Compound  Functional  Remark  Barrier height Φ_Bp [eV]
cubic YB12(110) on cubic PbTe(110)  ML-r²SCAN+rVV10 with HSE06 band edges  this method failed a lab check  0.61
cubic HfW2(100) on cubic K3OI(100)  ML-r²SCAN+rVV10 with HSE06 band edges  this method failed a lab check  2.58
hexagonal TaGe2(0001) on hexagonal PbI2(0001) [4H polytype]  ML-r²SCAN+rVV10 with HSE06 band edges  this method failed a lab check  2.45
cubic TiN(100) on tetragonal CaZnF4(112)  ML-r²SCAN+rVV10 with HSE06 band edges  this method failed a lab check  6.73
R32 Ni3Se2(01-12) on I41/amd TiO2(101)  ML-r²SCAN+rVV10 with HSE06 band edges  this method failed a lab check  3.34
cubic Nb(110) on monoclinic Ga2O3(100)  ML-r²SCAN+rVV10 with HSE06 band edges  this method failed a lab check  4.12
cubic Pt(111) on tetragonal KN3(101)  ML-r²SCAN+rVV10 with HSE06 band edges  this method failed a lab check  2.14
cubic Ir(111) on tetragonal Sr2TiO4(001)  ML-r²SCAN+rVV10 with HSE06 band edges  this method failed a lab check  2.80
hexagonal Ti2AlN(0001) on monoclinic NdCuS2(110)  ML-r²SCAN+rVV10 with HSE06 band edges  this method failed a lab check; 4f levels left out  1.58
rhombohedral PdCoO2(01-12) on cubic Ca3BiN(110)  ML-r²SCAN+rVV10 with HSE06 band edges  this method failed a lab check  -0.38
Fm-3m TiN(100) on P4/mmm TlAlF4(001)  ML-r²SCAN+rVV10 with HSE06 band edges  this method failed a lab check  4.28
monoclinic Pt3Si(110) on rhombohedral Al2O3(0001)  ML-r²SCAN+rVV10 with HSE06 band edges  this method failed a lab check  3.24
rhombohedral Ni3Se2(10-11) on rhombohedral GeTe(11-20)  ML-r²SCAN+rVV10 with HSE06 band edges  this method failed a lab check  0.09
cubic LaPb3(110) on hexagonal CaTa4O11(11-22)  ML-r²SCAN+rVV10 with HSE06 band edges  this method failed a lab check  4.19
cubic PdCu3(110) on tetragonal CdZnTe2(112) [zincblende (110)]  ML-r²SCAN+rVV10 with HSE06 band edges  this method failed a lab check  0.82
cubic Ta(111) on trigonal Ag2BaS2(0001)  ML-r²SCAN+rVV10 with HSE06 band edges  this method failed a lab check  1.98
cubic Fe(100) on tetragonal ThCl4(001)  ML-r²SCAN+rVV10 with HSE06 band edges  this method failed a lab check  4.21
cubic NdTe(100) on tetragonal GeO2(110)  ML-r²SCAN+rVV10 with HSE06 band edges  this method failed a lab check; 4f levels left out  3.68
P6/mmm TaB2(0001) on I-42d CuGaTe2(110)  ML-r²SCAN+rVV10 with HSE06 band edges  this method failed a lab check  0.70
hexagonal NbN(10-11) on monoclinic HfS3(001)  ML-r²SCAN+rVV10 with HSE06 band edges  this method failed a lab check  1.87
cubic Nb3Ge(110) on rhombohedral B6P(10-11)  ML-r²SCAN+rVV10 with HSE06 band edges  this method failed a lab check  2.04
cubic Rh(100) on cubic RbI(100), coincidence cell 3  ML-r²SCAN+rVV10 with HSE06 band edges  this method failed a lab check  3.13
cubic NbN(100) on monoclinic Cu2SiSe3(010)  ML-r²SCAN+rVV10 with HSE06 band edges  this method failed a lab check  0.66
tetragonal NbAs(001) on rhombohedral Y6WO12(11-20)  ML-r²SCAN+rVV10 with HSE06 band edges  this method failed a lab check  3.83
cubic Na(110) on orthorhombic MoO3(100)  ML-r²SCAN+rVV10 with HSE06 band edges  this method failed a lab check  3.05
Fm-3m Ca(100) on Pm-3m RbHgF3(100)  ML-r²SCAN+rVV10 with HSE06 band edges  this method failed a lab check  2.74
Fm-3m CoSi2(111) on Fm-3m LiCl(100), fit 2  ML-r²SCAN+rVV10 with HSE06 band edges  this method failed a lab check  3.20
rhombohedral PdCoO2(01-12) on hexagonal AlN(11-20)  ML-r²SCAN+rVV10 with HSE06 band edges  this method failed a lab check  2.24
cubic LaSb(100) on cubic TiPtSn(110)  ML-r²SCAN+rVV10 with HSE06 band edges  this method failed a lab check  0.42
cubic PtAl(100) on orthorhombic AlInN2(010) [wurtzite (10-10)]  ML-r²SCAN+rVV10 with HSE06 band edges  this method failed a lab check  1.75
orthorhombic NiGe(011) on cubic ZnS(110)  ML-r²SCAN+rVV10 with HSE06 band edges  this method failed a lab check  1.85
rhombohedral Ni3Se2(11-20) on cubic AlSb(110)  ML-r²SCAN+rVV10 with HSE06 band edges  this method failed a lab check  0.50